Neural-network predictions

Calculations on a Bi₂O₂Se(101) (I4/mmm)/BaSnO₃(110) (Pm3̄m) stack, coincidence cell 3 with ML-r2SCAN+rVV10 with HSE06 band edges yield a valence offset (film less substrate) of 2.01 eV. With ML-r²SCAN, we obtain for rhombohedral Y₄Fe₉Co₃B₁₅ (R3m, no. 160) a formation energy of -0.39 eV per atom. With ML-HSE, we obtain for As on S's site in CaAsS3 (P21/c) (remark: further charges may be stable) a transition level above valence band (0/-1) of 1.69 eV. With ML-r²SCAN, we obtain for Ag3Sb on Si(110) an interface energy of 0.77 J/m². With ML-r²SCAN, we obtain for the (110) tetragonal Hf₂₄Si₇CO₆₄ surface (P4̄2m, no. 111) (from the bulk band edges) an ionization energy of 7.13 eV. With ML-r2SCAN+rVV10, we obtain for Pm-3n V3Sn(110) on P21/m SnS3(001) (remark: this method failed a lab check) a work of separation of 4.59 J/m². Calculations on a film of Ni₂B on F-terminated diamond(001) with ML-r²SCAN yield an interface energy of -1.85 J/m². Calculations on a-SiO₂/(Dy,Ce)Ox/a-HfO₂ (Dy:Ce = 75:25 in the interlayer) with ML-r²SCAN (remark: a learned potential made the glass; this method failed a lab check; the HfO2 is largely crystalline) yield a threshold shift of -0.437 V. Calculations on tetragonal Zr₂TiNi₂ (P4/mbm, no. 127) with ML-r²SCAN yield a formation energy of -0.30 eV per atom. With ML-r2SCAN+rVV10, we obtain for a neutral As-site vacancy in triclinic C₂H₅KN₃O₄AsS (P1̄, no. 2) (As-rich) a formation energy of 3.69 eV. Calculations on monoclinic CoPtSe₄ (C2/m, no. 12) with ML-r²SCAN yield a phonon-limited resistivity at 300 K of 38.6 μΩ cm. With ML-r²SCAN, we obtain for the (102) orthorhombic Ag₂IrO₃ surface (P2₁2₁2₁, no. 19) (from the bulk band edges) an ionization energy of 5.29 eV. With ML-r2SCAN+rVV10, we obtain for amorphous Nb64Al36 oxide (remark: a learned potential made the glass) a formation energy of -2.95 eV/atom. Calculations on WP2 on InAs(110) with ML-r²SCAN yield an interface energy of 1.49 J/m². Calculations on In0.125Ga0.875As/In0.375Al0.5Ga0.125As on In0.375Al0.625As(001) with ML-HSE06 with spin–orbit coupling (remark: this method failed a lab check) yield a hole barrier from the first layer into the second of 0.35 eV. With ML-HSE06 on a learned potential's paths, we obtain for V(O) migration in cubic Pd₂Ti₃O₈ (Ia3̄, no. 206) (ion charge: -2, path: the easiest) a migration barrier of 0.70 eV. With ML-r2SCAN+rVV10, we obtain for SrO(100) (Fm3̄m) on a TaSb₂(001) (C2/m) substrate (remark: this method failed a lab check) a work of separation of 1.36 J/m². With ML-r2SCAN+rVV10 with HSE06 band edges, we obtain for CaS(100) (Fm3̄m) covered by NiAl(110) (Pm3̄m) (remark: this method failed a lab check) an electron barrier of 1.12 eV. With ML-r²SCAN, we obtain for orthorhombic Al₂TaO₄N (Pnma, no. 62) (remark: without LO-TO splitting) a highest zone-center phonon of 944 cm⁻¹. With ML-r2SCAN+rVV10, we obtain for Fm-3m KBr(110) on Fd-3m Si(100) (remark: this method failed a lab check) a work of separation of 0.44 J/m². Calculations on La₂O₂S(0001) (P3̄m1) covered by ZrSi₂(010) (Cmcm), coincidence cell 2 with ML-r2SCAN+rVV10 with HSE06 band edges (remark: this method failed a lab check) yield an electron barrier of 0.84 eV. With ML-r2SCAN+rVV10, we obtain for lutetium hafnium oxide glass (Lu₀.₉₅Hf₀.₀₅O₁.₅₂₅) (remark: a learned potential made the glass) a formation energy of -3.69 eV/atom. With ML-r²SCAN, we obtain for triclinic LiAgV₂O₆ (P1̄, no. 2) an electronic permittivity of 4.77. Calculations on triclinic C₇H₅KO₅S (P1̄, no. 2) with ML-r2SCANh yield a static dielectric constant of 4.33.